Estimates, from a fitted model

Columns: ML-estimated Debye temperature θ_D [K]; ML-estimated heat of formation [eV/at.]; ML-estimated incompressibility [GPa]
ErRhGa 230 -0.9 110
Sr2CuTe0.64W0.36O6 (I4/m) 400 -2.3 130
BSF 220 -1.6 9
TbRhTi 210 -0.64 110
Rh3S2Sb2 (C2/m, no. 12) 280 -0.53 110
Lu7Ni2O2 230 -1.4 100
SrGe12Pd4 220 -0.32 100
CdNi10P3 370 -0.41 180